Approximate values from a learned model for possibly hypothetical materials:

[ML-HSE06] Nb6V3O11 (C2/m): predicted band-gap energy = 0.8 eV